Fm-3m HfN(100) on Fm-3m GeTe(111) by ML-r²SCAN+rVV10 (remark: this method failed a lab check) -> work per unit area to separate the interface into two free surfaces 1.43 J m⁻²
orthorhombic Ti$_{2}$PoO$_{6}$ [Pbcn, No. 60] by ML-r²SCANh -> static k value 93
TmPu10CuSi7 [I4/mmm] by ML-PBEsol+SOC -> resistivity ρ at 300 K 183 μΩ·cm
crystalline PbNbC2 on amorphous HfSiO4 by ML-r²SCAN (remark: a learned potential made the glass; this method failed a lab check) -> Φ$_{m}$,eff 4.47 eV
orthorhombic Cu$_{2}$TiO$_{3}$(SeO$_{3}$) [Pbcm, No. 57] by ML-r²SCAN -> high-frequency dielectric constant ε$_{∞}$ (r2SCAN) 5.44
interface of In$_{0.8125}$Al$_{0.1875}$As$_{0.875}$Sb$_{0.125}$ with GaSb$_{0.5625}$As$_{0.4375}$ on a (110) InAs substrate by ML-HSE06+SOC (remark: this method failed a lab check) -> conduction band offset E$_{c}$(GaAs$_{0.4375}$Sb$_{0.5625}$) − E$_{c}$(In$_{0.8125}$Al$_{0.1875}$As$_{0.875}$Sb$_{0.125}$) 0.14 eV
orthorhombic KBi$_{3}$O$_{4}$Br$_{2}$ [Amm2, No. 38], Zr incorporated on the Bi sublattice (Zr$_{\mathrm{Bi}}$) by ML-HSE (remark: further charges may be stable) -> (+/0) thermodynamic transition level above the valence band edge 3.10 eV
Ba4Ta2O9 [P63/m], N on O's site by ML-HSE (remark: further charges may be stable) -> (0/-) thermodynamic transition level above the valence band edge 2.16 eV
monoclinic Zn$_{4}$Cd$_{2}$CoRhS$_{9}$ [P2/c, No. 13] by ML-DD-r²SCANH with spin-orbit coupling -> estimated bandgap 1.49 eV
orthorhombic lithium indium disulfide (LiInS$_{2}$) [Pmm2, No. 25] by ML-r²SCAN -> high-frequency dielectric constant ε$_{∞}$ (r2SCAN) 4.73
orthorhombic TiTaCo [Fddd, No. 70], neutral vacancy on the Ti sublattice (V$_{\mathrm{Ti}}$), titanium chemical potential at its upper limit by ML-r²SCAN -> formation energy E$_{f}$ 3.09 eV
CuNiVBr6 [Amm2] by ML-r²SCAN -> E$_{form}$ -0.76 eV atom⁻¹